Predictions of a model fitted to DFT.

Compound  Space group  Method  Elastic constant C33 [GPa]
In₂CeSe₃  No. 11  ML-r2SCAN+rVV10  51
Mg₂FeZn₆  No. 164  ML-r²SCAN  140